# Neural-network predictions for known or invented materials (not first-principles results)

## CaCo3Cu2F12 (space group I41/a, No. 88)
ML-r2SCAN+U results
CBM effective mass: 17 m_0

## Cs6Na7 (space group P63/mmc, No. 194)
ML-r²SCAN results
incompressibility: 8 GPa

## film of Pm-3m NdZn(100) on P4/nmm LaOBr(001)
ML-r2SCAN+rVV10 with HSE06 band edges results
remark: this method failed a lab check; 4f levels left out
n-type barrier height: 0.7 eV

## Ti4Mn4N (space group R-3m)
ML-r²SCAN results
ωp: 2.2 eV

## Y8PdIn7O24 (space group P-1, No. 2)
ML-r²SCAN results
heat of formation: -2.8 eV/atom

## Ca5AgO6 (space group C2/m, No. 12)
ML-r²SCAN results
remark: without LO-TO splitting
top zone-centre optical mode: 479 1/cm

## LiLaCu2O4 (space group I4/mmm, No. 139)
ML-r2SCAN+U results
remark: without LO-TO splitting
top zone-centre optical mode: 597 1/cm

## film of Pbcn Mo2C(010) on P21/c TaON(100)
ML-r2SCAN+rVV10 with HSE06 band edges results
remark: this method failed a lab check
n-type barrier height: 0.5 eV

## Cu2SnTeS2 (space group R3m, No. 160)
ML-r2SCAN+rVV10 results
incompressibility: 66 GPa

## TaV2/AlGaSb2(001)
ML-r²SCAN results
interfacial energy σ: 0.6 J m⁻²

## Zr3Si2/AlGaN2(10-10)
ML-r2SCAN with HSE06 band edges results
remark: this method failed a lab check
n-type barrier height: 1.5 eV

## NaCuHo2Se4 (space group P1, No. 1)
ML-r2SCAN+rVV10 results
CBM effective mass: 0.6 m_0